ML-r2SCAN gives NiMo2Si(112) surface (P4_2/mmc) a surface energy per unit area of 2.6 J m⁻².
ML-r2SCAN+rVV10 predicts that the (001) surface plane of PaO(BO3) (Pmma) has a surface energy per unit area of 0.7 J m⁻².